Estimated by a model fitted to DFT

We ran ML-estimated HSE06 on Ba on Hf's site next to Sc on Hf's site in HfO2 (Pca21) (remark: shallow levels aren't counted) and found that its transition level below conduction band (-1/-3) is 4.24 eV.
When Ru on the Si sublattice paired with the Si vacancy at nearest-neighbour distance in 4H-SiC is calculated with ML-HSE06, the complex binding energy for total charge 0 is 1.56 eV.
We ran ML-estimated HSE06 on the nearest-neighbour configuration of Te substituting for N and Zr substituting for Si in β-Si3N4 (P63/m) and found that its binding energy (positive if they attract) (Te_N(+2) + Zr_Si(0) + h⁺ → Te_N–Zr_Si(+3)) is 1.16 eV.
When copper migration by the vacancy mechanism in CoSi2 (Fm-3m) (fluorite-type, on Si's site, paired with a vacancy of Si) is calculated with surrogate r2SCAN, the activation energy for migration is 1.83 eV.
When one Se atom in place of a host O atom immediately neighbouring an interstitial Co atom in cubic Y2O3 is calculated with ML-HSE06, the binding energy for Se_O(+1) + Co_i(+2) → Se_O–Co_i(+3) is 0.07 eV.
When the C_O-Mg_Zn pair in wurtzite ZnO is calculated with ML-predicted HSE06 (remark: shallow levels aren't counted), the +2/+1 charge-state transition energy above the VBM is 0.86 eV.
We ran estimated HSE06 on interstitial Be next to interstitial N in rhombohedral perovskite LaAlO3 (remark: shallow levels aren't counted) and found that its +3/+2 charge-state transition energy above the VBM is 1.84 eV.
When a nearest-neighbor pair of a missing O atom and a Sr atom occupying a Ga site in beta-Ga2O3 is calculated with ML-estimated HSE06, the neutral binding energy is 2.63 eV.
We ran ML-HSE06 on the Be-on-Zr substitution adjacent to La substituting for Zr in monoclinic ZrO2 and found that its binding energy for Be_Zr(+1) + La_Zr(-1) → Be_Zr–La_Zr(0) is 1.74 eV.
When Zn occupying one Si site directly beside a vacant Hf site in hafnon (HfSiO4) is calculated with ML-estimated HSE06 (remark: shallow levels aren't counted), the ε(-2/-3) − E_V is 2.37 eV.
When a Li_i interstitial next to interstitial Na in wurtzite GaN is calculated with estimated HSE06, the complex binding energy with E_F at the conduction band's bottom is -0.29 eV.
When Mn substituting for Hf and In substituting for Zr side by side in HfZrO4 (Pc) (an ordered alloy) is calculated with estimated HSE06, the pair binding energy for a Fermi level at the host's own trapped hole's level is 0.14 eV.